Estimates, from a fitted model

Columns: ML-estimated c-axis lattice constant [Angstrom]; ML-estimated formation enthalpy [eV/atom]; ML-estimated atomic volume [Å³]; ML-estimated temperature of fusion [K]; ML-estimated bulk modulus [GPa]
ErSiTe3 (R-3, #148) 18.41 -0.8 31.7 1286 28.8
SiTl2CdSe4 (I-42m) 7.27 -0.53 27.0 982 27.4
V2DyNa3O8 (P-3m1, #164) 6.56 -2.7 14.05 1452 63
NiLaGe3 (I4mm, #107) 10.92 -0.66 18.82 1422 96
K2Fe5TbO11 (P4/mbm) 8.43 -2.0 13.45 1567 98
Al5Te6 (P-31c) 11.71 -0.56 30.8 1077 25.7
MnAl2Fe3Se8 (R3m) 15.08 -0.70 21.8 1199 48.1
NaNbGe3O9 (P-6c2, #188) 10.08 -2.2 13.97 1391 66
CoNb2Ca3O9 (P-3m1, #164) 8.53 -3.0 12.00 1963 151
Rb1.05Ca5.95Co6O18 (P-3c1) 9.74 -2.0 11.79 1403 117
RbYF4 (P32) 8.54 -4.0 17.57 1206 43.0
Ba2H4Pt (I4/mmm, #139) 10.49 -0.65 17.46 1108 38.0
Mn5Se6PbO24 (P-3, #147) 9.22 -1.3 13.83 974 50.1
TbCl3O12 (P6_3/m, #176) 6.09 -0.66 13.50 503 32.9
Au5Sn2Nb (P6_3/mmc, #194) 9.63 -0.16 18.45 1043 120
BaTmSbCaO5 (P4mm, #99) 9.41 -3.0 15.96 1638 80